These notes report only estimates from a machine-learned model of what the named methods would give, not calculations or measurements. Some random noise has been added.

The value we adopt for the ML-estimated r2SCAN segregation energy (negative when the best interface site is more stable than a site inside the semiconductor) of a single Sc interstitial at the boundary between Si(001) and a film of VGe2 (remark: an idealized interface) is about -2.9 eV.
The ML-estimated HSE06 number for the neutral-pair binding energy of the 1NN complex of substitutional Sc on the Ge site with Fe occupying one Ge site in SiGe, ordered as zinc blende (the real alloy is random) is 1.0 eV.
The short answer is that the ML-estimated r2SCAN work of separation after relaxation for the Os(0001)/Ni2Si(210) (Co2Si structure) stack with 5.6 atoms of Zr per square nanometre between the layers (remark: not checked against measurements) is 3.0 J/m2.
When Tl (hcp) on Si(001) with Te substituting for Si at the interface (remark: an idealized interface) is treated with ML-estimated r2SCAN, the dopant segregation energy (positive if the dopant prefers the semiconductor interior to every interface site) is -2.2 eV.
In the ML-estimated HSE06 description of a vacancy on the O sublattice immediately neighbouring vanadium at a site normally held by Si in ZrSiO4, the pair binding energy (neutral charge states, negative if unbound) is about 0.85 eV.
Here the segregation energy (energy change on moving the dopant from inside the semiconductor to its most stable interface site) for the Lu3Si5/Ge(110) interface with a substitutional Se atom (remark: an idealized interface) is given by ML-estimated r2SCAN as -2.46 eV.
At the ML-estimated r2SCAN level, the interface segregation energy for an interface between GdSi and Si(110) containing an extra Fe atom between lattice sites (remark: an idealized interface) is about -2.90 eV.
Going by ML-estimated HSE06, the neutral-pair binding energy (positive when the pair is more stable than its separate neutral parts) for the first-neighbour pair formed by the Cr_i defect and a single Pd interstitial in tetragonal SrTiO3 should be 1.57 eV.
For the binding energy (drop in energy from two distant neutral defects to one neutral pair) for substitutional Zn on the Sc site with P substituting for O as its nearest neighbour in Sc2O3 (Ia-3), the ML-estimated HSE06 value is 1.5 eV.
Turning to the Sn-on-W substitution and F substituting for Se on neighbouring sites in monolayer WSe2, the ML-estimated HSE06 pair binding energy (energy of the isolated neutral defects minus that of the neutral pair) amounts to 2.17 eV.
For the Zn2Te2V complex in germanium, the vacancy-dopant cluster binding energy (amount by which the neutral cluster lies below all its isolated neutral parts) expected from ML-estimated HSE06 is about 6.8 eV.
Q: What is the ML-estimated HSE06 defect binding energy (pair and separate parts all uncharged, positive means bound) for the nearest-neighbour pair of the Mn_i defect and a single vanadium interstitial in InGaAs2 (P-4m2)? A: 3.1 eV.
Here the neutral complex binding energy for a pair of adjacent defects in silicon comprising Be occupying one Si site and a single Pd interstitial is given by ML-estimated HSE06 as 1.9 eV.
Using ML-estimated r2SCAN, we find that the interfacial segregation energy (energy at the preferred interface site, taking the semiconductor interior as zero) for an interface between amorphous Mg0.8Al0.2O1.1 and Si(001) containing substitutional B (remark: an idealized interface; a learned potential made the glass) is -0.4 eV.
The neutral-state binding energy for an extra Cu atom between lattice sites and Re substituting for Ge on neighbouring sites in SiGe, ordered as zinc blende (the real alloy is random), according to ML-estimated HSE06, is 1.41 eV.
